Machine-learning estimates, not calculations

According to ML-predicted HSE06, substitutional Sr on the Ga site in the first coordination shell of a single Ca atom replacing Ga in crystalline InGaZnO4, with Ga and Zn ordered in rows (remark: shallow levels aren't counted) has a transition level below conduction band (+1/0) of 2.57 eV.
At the ML-HSE06 level, one Ca atom in place of a host Si atom with Zr on the Si sublattice as its nearest neighbour in α-quartz SiO2 (space group P3221) (remark: shallow levels aren't counted) shows a transition level above valence band (-1/-2) of 3.52 eV.